Approximate values: calculated results with some random noise added.

For a system consisting of F on O's site next to Sr on Hf's site in HfO2 (Pca21) (remark: the host may rearrange around F_O–Sr_Hf(+2); the host may rearrange around F_O–Sr_Hf(+1)), the approximate PBE0 charge-state transition level (2+/+) referenced to the VBM is about 1.17 eV.
The predicted segregation energy ΔE_seg vs. bulk for Al substituting for Si in atomic plane 4 of the interface between amorphous Ti0.50(Si,Ge)0.50 and Si0.5Ge0.5 (site 1, coordinated by 1 Ge and 3 Si, sample 3), using approximate HSE06 with spin–orbit coupling, is -0.37 eV.
The approximate r2SCAN+rVV10 value of the unrelaxed work of separation W_sep for the Al (110)/ML MoTe2 contact is 1.09 J/m².
Using approximate HSE06 with spin–orbit coupling, we find that the segregation energy ΔE_seg vs. bulk for S_Ge at the a-Ti0.62(Si,Ge)0.38/Si0.5Ge0.5 contact (plane 3, site 3, 3 Ge + 1 Si neighbours, sample 4) is -1.4 eV.
Our approximate HSE06 hybrid DFT estimate of the migration energy along [0 1 0] for H migration by the interstitial mechanism in InGaZnO4 (P2/m, ordered crystalline, charge +1) is about 0.24 eV.
For a Σ7(123) grain boundary in Cu with its roomy atom taken out and its tight atom taken out, approximate r2SCAN meta-GGA gives the segregation energy normalised per defect as about -0.85 eV.
For a Σ27(115) CSL boundary in copper with interstice 1 occupied by S in a simulation cell enlarged by a factor of 3, we find the approximate r2SCAN (Ansatz, relaxing) segregation energy normalised per defect to be -0.71 eV.
If approximate r2SCAN meta-GGA is used for vacancy-assisted diffusion of substitutional Ag on Co sites in cobalt metal (P6_3/mmc, No. 194, hcp), the resulting Arrhenius activation energy for diffusion is about 2.4 eV.
In this work, the Eb (isolated defects minus complex) for neutral defects for the Ge_Al–Ge_Al complex in α-aluminum(III) oxide at the approximate HSE06 hybrid DFT level is about 1.29 eV.
For the GaN/AlGaN (Al fraction 0.75) heterojunction, pseudomorphic on GaN(0001) (remark: this method failed a lab check: barrier for holes), the approximate HSE06 with spin–orbit coupling valence-band edge of GaN above that of Al0.75Ga0.25N is 0.5 eV.
With approximate HSE06 hybrid DFT, the metastable charge-state transition level (2-/3-) under the CBM for C on Al's site next to interstitial O in α-Al2O3 (R-3c) is about 3.88 eV.
Within approximate HSE06 with spin–orbit coupling, the conduction-band edge of InP above that of In0.75Ga0.25As0.5625P0.4375 for the In0.75Ga0.25As0.5625P0.4375/InP heterojunction, pseudomorphic on InP(001) comes to about 0.04 eV.
For the P_Si–V_O complex in hafnon (hafnium(IV) silicate), the Eb (isolated defects minus complex) for P_Si′ + V_O′′ ⇌ (P_Si-V_O)′′′ at the approximate r2SCAN meta-GGA level of theory is about 2.00 eV.
Density functional theory with approximate HSE06 hybrid DFT puts the charge-state transition level (0/-) under the CBM for N on P's site next to O on P's site in zinc-blende InP (F-43m) at -0.30 eV.
As for the In_Cd–H_i complex in cubic cadmium(II) telluride, the Eb (isolated defects minus complex) for In_Cd^• + H_i′ ⇌ (In_Cd-H_i)^× with approximate r2SCAN meta-GGA comes out at about 0.25 eV.
Entry for a substitutional indium impurity at the amorphous-Ti0.50Si0.50-on-Si contact (sample 4, atomic plane 2, Si site 4, first shell of 1 Ti and 4 Si): approximate HSE06 with spin–orbit coupling electron SBH shift = about 0.3 eV.
